| crystal | symmetry | method | E_f [eV per atom] |
|---|---|---|---|
| AgGaSiSe4 | I-4, no. 82 | ML-r2SCAN+rVV10 | -0.52 |
| Ba5TaGaO9 | R-3c, no. 167 | ML-r2SCAN+U+rVV10 | -3.04 |
| Ba2MgAlCo4Pd4 | P-3m1, no. 164 | ML-r²SCAN | -0.26 |
| NiCd4 | Im-3m, no. 229 | ML-r²SCAN | -0.02 |
| LiZn4 | I4/m, no. 87 | ML-r²SCAN | -0.10 |
| C11H11F5O3S | P-1 | ML-r2SCAN+rVV10 | -0.56 |
| KAlB2P3H9 | R-3m, no. 166 | ML-r2SCAN+rVV10 | -0.26 |
| SnVSe2 | P63/mmc, no. 194 | ML-r²SCAN | -0.65 |
| Sr3La(SiN2)2F5 | Cm, no. 8 | ML-HSE | -2.62 |
| Sc3Mo13 | Pm-3m | ML-r²SCAN | 0.04 |
| Ca8PdZn2 | C2/m, no. 12 | ML-r²SCAN | -0.19 |
| Rb6AlS4 | P63mc, no. 186 | ML-r2SCAN+rVV10 | -1.30 |
| SrAgSi3 | Cmcm, no. 63 | ML-r²SCAN | -0.19 |
| Nb2NiO4Se2 | C2/m, no. 12 | ML-r2SCAN+rVV10 | -1.92 |
| WO3(Cl2O4) | P-1 | ML-r2SCAN+rVV10 | -0.88 |
| Ag16BiGa7B8O32 | P-1 | ML-r²SCAN | -1.45 |
| ScMgNiPd | F-43m | ML-r²SCAN | -0.54 |
| MgHfPdIn | F-43m, no. 216 | ML-r²SCAN | -0.41 |
| Ge3MoO6 | C2221, no. 20 | ML-r2SCAN+U | -1.59 |
| ordered RbPbAs0.5P0.5 | P3m1, no. 156 | ML-r2SCAN+rVV10 | -0.41 |
| La3Y6Cu12Sb2P4 | P4/mmm, no. 123 | ML-r2SCAN+rVV10 | -0.78 |
| HgIF8 | R3c | ML-r2SCAN+rVV10 | -1.51 |
| Ra3InAu5 | Pmmn, no. 59 | ML-r²SCAN | -0.71 |
| Sb2O5 | Pmmn, no. 59 | ML-r²SCAN | -1.34 |
| NbPd2Si2 | I4/mmm, no. 139 | ML-r²SCAN | -0.60 |
| Be2SnSb2Te | R3m, no. 160 | ML-r2SCAN+rVV10 | -0.12 |
| BeZn3Se4 | Pmn21, no. 31 | ML-HSE | -0.87 |
| La2Ni2Ag3 | C2/m | ML-r²SCAN | -0.22 |
| Ni4Cd | I4/m, no. 87 | ML-r²SCAN | 0.10 |
| KHg3Sn | P4/nmm, no. 129 | ML-r²SCAN | -0.19 |
| CaBe7Sc8As8O8 | R3m | ML-r2SCAN+rVV10 | -2.13 |
| Bi9Sb | Cm | ML-r2SCAN+rVV10 | 0.01 |